Estimated by a model fitted to DFT

{"compound": "4H-SiC", "system": "magnesium atom occupying a silicon site next to a nitrogen atom at an interstitial site", "method": "estimated HSE06", "pair binding energy (Mg_Si(-1) + N_i(0) → Mg_Si–N_i(-1)) [eV]": 1.82}
{"compound": "monoclinic ZrO2", "system": "Mo_Zr-Si_Zr pair", "method": "estimated HSE06", "binding energy of the +1 complex [eV]": 0.3}
{"compound": "CuAu-type InGaAs2", "system": "Cu_Ga-Ga_i pair, an ordered alloy", "method": "ML-HSE06", "binding energy (positive if they attract) (Fermi level at mid-gap) [eV]": 2.4}
{"compound": "beta-Si3N4", "system": "Te on N's site next to a vacancy of Si", "method": "ML-predicted HSE06", "remark": "shallow levels aren't counted", "transition level above valence band (-1/-2) [eV]": 3.44}
{"compound": "polar orthorhombic HfO2", "space_group": "Pca21", "system": "one Co atom in an interstitial position with substitutional As on the Hf site as its nearest neighbour", "method": "surrogate HSE06", "remark": "shallow levels aren't counted", "E_C − ε(+3/+2) [eV]": 3.55}
{"compound": "anatase TiO2", "space_group": "I41/amd", "system": "Si on O's site next to interstitial N", "method": "surrogate HSE06", "remark": "shallow levels aren't counted", "(+8/+7) level measured from the valence band maximum [eV]": 1.28}
{"compound": "zinc-blende GaAs", "space_group": "F-43m", "system": "F substituting for As with the C_As substitutional defect as its nearest neighbour", "method": "surrogate HSE06", "binding energy associated with C_As(-1) + F_As(0) → C_As–F_As(-1) [eV]": 0.22}
{"compound": "Al2O3", "space_group": "R-3c", "system": "cobalt migration by the interstitial mechanism, corundum, charge +2", "method": "estimated r2SCAN", "migration barrier [eV]": 3.2}
{"compound": "bulk hexagonal BN", "system": "Mg on B's site next to interstitial Na", "method": "ML-estimated HSE06", "Fermi-level-dependent binding energy at the conduction band's bottom [eV]": 1.29}
{"compound": "cubic diamond (C)", "system": "nearest-neighbor pair of Te in place of one C atom and a S atom occupying a C site", "method": "surrogate HSE06", "remark": "shallow levels aren't counted", "transition level above valence band (+3/+2) [eV]": 0.1}
{"compound": "wurtzite GaN", "system": "interstitial Be atom paired with Ag on the Ga sublattice at nearest-neighbour distance", "method": "ML-estimated HSE06", "binding energy (positive if they attract) (Ag_Ga(-1) + Be_i(+2) → Ag_Ga–Be_i(+1)) [eV]": 1.91}
{"compound": "zinc-blende GaP", "system": "Te substituting for P adjacent to Ti on the Ga sublattice", "method": "ML-predicted HSE06", "binding energy (positive if they attract) (between neutral defects) [eV]": 1.16}
{"compound": "hafnon, HfSiO4", "system": "substitutional Fe on the Si sublattice paired with Ga replacing a Hf atom", "method": "surrogate HSE06", "energy lowering upon pairing, Fe_Si(-2) + Ga_Hf(-3) → Fe_Si–Ga_Hf(-5) [eV]": -1.55}
{"compound": "WS2", "space_group": "P63/mmc", "system": "migration of interstitial In, bulk 2H, charge +3", "method": "ML-estimated HSE06", "migration barrier [eV]": 1.36}
{"compound": "w-AlN", "system": "Ta_Al substitution beside O at a N site", "method": "estimated HSE06", "remark": "shallow levels aren't counted", "-1/-2 level, VBM-referenced [eV]": 5.51}
{"compound": "zinc-blende BAs", "system": "nearest-neighbor pair of a Cr interstitial and a Nb atom occupying a B site", "method": "ML-predicted HSE06", "association energy for Nb_B(+1) + Cr_i(+1) → Nb_B–Cr_i(+2) [eV]": 0.22}